{"formula": "rhombohedral Y2Se2Te", "sg": "R-3m", "case": "temperature: 300", "xc": "ML-r²SCAN+rVV10", "Tr(κL)/3 of the isotopically pure material at 300 K (BTE, r2SCAN functional) [W m⁻¹ K⁻¹]": 4.8}
{"formula": "orthorhombic strontium nickel hydride (Sr2NiH4)", "sg": "Pmmn", "case": "temperature: 300", "xc": "ML-r²SCAN", "Tr(κL)/3 of the isotopically pure material at 300 K (BTE, r2SCAN functional) [W m⁻¹ K⁻¹]": 5.2}
{"formula": "trigonal Mg4As2O9", "sg": "P-3c1", "xc": "ML-r²SCAN", "Tr(κL)/3 of the isotopically pure material at 300 K (BTE, r2SCAN functional) [W m⁻¹ K⁻¹]": 11.0}
{"formula": "Cu2Si3Ag4Se9", "sg": "Pm", "xc": "ML-r²SCAN", "Tr(κL)/3 of the isotopically pure material at 300 K (BTE, r2SCAN functional) [W m⁻¹ K⁻¹]": 0.39}
{"formula": "monoclinic actinium gallium hafnium oxide (AcGaHfO5)", "sg": "C2/c", "xc": "ML-r²SCAN", "Tr(κL)/3 of the isotopically pure material at 300 K (BTE, r2SCAN functional) [W m⁻¹ K⁻¹]": 3.9}
{"formula": "orthorhombic Ca2BAs2Cl", "sg": "Pnma", "case": "300 K", "xc": "ML-r²SCAN", "kL (no isotope scattering) [W m⁻¹ K⁻¹]": 2.39}
{"formula": "orthorhombic lithium strontium gallium selenide (Li3SrGaSe4)", "sg": "Pnma", "case": "temperature: 300", "xc": "ML-r²SCAN+rVV10", "Tr(κL)/3 of the isotopically pure material at 300 K (BTE, r2SCAN functional) [W m⁻¹ K⁻¹]": 1.41}
{"formula": "monoclinic Ca4NiGeSe3S4", "sg": "C2/m", "case": "300 K", "xc": "ML-r²SCAN+rVV10", "kL (no isotope scattering) [W m⁻¹ K⁻¹]": 1.39}
{"formula": "orthorhombic potassium gold silicide (K3AuSi4)", "sg": "Pmmn", "xc": "ML-r²SCAN+rVV10", "Tr(κL)/3 of the isotopically pure material at 300 K (BTE, r2SCAN functional) [W m⁻¹ K⁻¹]": 0.99}
{"formula": "tetragonal cadmium beryllium sulfide (Cd4BeS5)", "sg": "I-4", "xc": "ML-r²SCAN", "Tr(κL)/3 of the isotopically pure material at 300 K (BTE, r2SCAN functional) [W m⁻¹ K⁻¹]": 6.4}
{"formula": "monoclinic lithium yttrium silver telluride (LiY2AgTe4)", "sg": "P2_1", "case": "300 K", "xc": "ML-r²SCAN+rVV10", "kL (no isotope scattering) [W m⁻¹ K⁻¹]": 1.09}
{"formula": "orthorhombic Re4NS8Br2", "sg": "Pbcm", "case": "temperature: 300", "xc": "ML-r²SCAN+rVV10", "Tr(κL)/3 of the isotopically pure material at 300 K (BTE, r2SCAN functional) [W m⁻¹ K⁻¹]": 5.1}
{"formula": "monoclinic ZnCrP2S6", "sg": "P2_1", "case": "temperature: 300", "xc": "ML-r²SCAN+rVV10", "Tr(κL)/3 of the isotopically pure material at 300 K (BTE, r2SCAN functional) [W m⁻¹ K⁻¹]": 2.31}
{"formula": "trigonal strontium magnesium arsenide (Sr3Mg2As4)", "sg": "P-31m", "case": "300 K", "xc": "ML-r²SCAN+rVV10", "kL (no isotope scattering) [W m⁻¹ K⁻¹]": 3.3}
{"formula": "tetragonal silver yttrium telluride (AgYTe2)", "sg": "I-42d", "xc": "ML-r²SCAN", "Tr(κL)/3 of the isotopically pure material at 300 K (BTE, r2SCAN functional) [W m⁻¹ K⁻¹]": 0.60}
{"formula": "orthorhombic antiperovskite Ca3SiO", "sg": "Pnma", "xc": "ML-r²SCAN", "Tr(κL)/3 of the isotopically pure material at 300 K (BTE, r2SCAN functional) [W m⁻¹ K⁻¹]": 3.7}
{"formula": "trigonal silver zinc chromium fluoride (AgZnCrF6)", "sg": "P-31c", "case": "300 K", "xc": "ML-r²SCAN+U", "kL (no isotope scattering) [W m⁻¹ K⁻¹]": 1.64}
{"formula": "orthorhombic Ba3AlO4F", "sg": "Pnma", "case": "300 K", "xc": "ML-r²SCAN+rVV10", "kL (no isotope scattering) [W m⁻¹ K⁻¹]": 1.42}
{"formula": "Ba2MgAl2S6", "sg": "C2/m", "case": "at 300 K", "xc": "ML-r²SCAN", "kL (no isotope scattering) [W m⁻¹ K⁻¹]": 1.81}
{"formula": "tetragonal strontium arsenide (SrAs2)", "sg": "I4_122", "case": "300 K", "xc": "ML-r²SCAN", "kL (no isotope scattering) [W m⁻¹ K⁻¹]": 1.65}
{"formula": "SrCuF4", "sg": "Cmmm", "case": "at 300 K", "xc": "ML-r²SCAN", "kL (no isotope scattering) [W m⁻¹ K⁻¹]": 2.84}
{"formula": "monoclinic rubidium silver indium telluride (RbAgIn2Te4)", "sg": "C2/c", "case": "300 K", "xc": "ML-r²SCAN", "kL (no isotope scattering) [W m⁻¹ K⁻¹]": 0.32}
{"formula": "ZnS2O7", "sg": "P2221", "xc": "ML-r²SCAN", "Tr(κL)/3 of the isotopically pure material at 300 K (BTE, r2SCAN functional) [W m⁻¹ K⁻¹]": 1.38}
{"formula": "monoclinic GeSi2Se6", "sg": "C2/c", "case": "300 K", "xc": "ML-r²SCAN", "kL (no isotope scattering) [W m⁻¹ K⁻¹]": 1.70}